## intermetallic SrMgAg5 (Immm, orthorhombic)
ML-DFT-r2SCAN results
energy of formation: -0.15 eV per atom